# Estimates from a network trained on simulations for known or invented materials (not simulated directly)

[ML-r2SCAN+rVV10 with HSE06 band edges] TlBr (110)/SnO2 (100) junction, coincidence cell 2: ΔE_v (TlBr relative to SnO2) = 2.1 eV
[ML-r2SCAN+rVV10 with HSE06 band edges] CaHBr (001)/hexagonal GaN (10-10) junction: ΔE_v (CaHBr relative to GaN) = -1.2 eV
[ML-r2SCAN+rVV10 with HSE06 band edges] LiF (100)/Bi2OS2 (001) junction: ΔE_v (LiF relative to Bi2OS2) = -4.2 eV
[ML-r2SCAN+rVV10 with HSE06 band edges] InAs (111)A/orthorhombic BaTiO3 (100) junction: ΔE_v (InAs relative to BaTiO3) = 3.0 eV
[ML-r2SCAN+rVV10 with HSE06 band edges] BaF2 (110)/BaO (100) junction: ΔE_v (BaF2 relative to BaO) = -4.3 eV
[ML-r2SCAN+rVV10 with HSE06 band edges] Fddd RuAl2(101) on Pnnm RuSb2(010): ΔE_v (RuAl2 relative to RuSb2) = 0.9 eV
[ML-r2SCAN+rVV10 with HSE06 band edges] La2Zr2O7 (110)/Bi2O2Se (103) junction: ΔE_v (La2Zr2O7 relative to Bi2O2Se) = -1.7 eV
[ML-r2SCAN+rVV10 with HSE06 band edges] NaYS2 (10-14)/TiO2 (100) [P42/mnm] junction: ΔE_v (NaYS2 relative to TiO2) = 1.9 eV
[ML-r2SCAN+rVV10 with HSE06 band edges] I41/amd TbVO4(100) on P21/m PbTi3O7(001) (remark: 4f levels left out): ΔE_v (TbVO4 relative to PbTi3O7) = -1.6 eV
[ML-r2SCAN+rVV10 with HSE06 band edges] Ba2Bi2O5 (100)/tetragonal HfO2 (001) junction, coincidence cell 2: ΔE_v (Ba2Bi2O5 relative to HfO2) = 1.7 eV
[ML-r2SCAN+rVV10 with HSE06 band edges] KPrS2 (10-14)/hexagonal MoS2 (0001) junction (remark: 4f levels left out): ΔE_v (KPrS2 relative to MoS2) = 0.1 eV
[ML-r2SCAN+rVV10 with HSE06 band edges] NaCl (100)/Sr3GeO (010) junction, coincidence cell 3: ΔE_v (NaCl relative to Sr3GeO) = -5.7 eV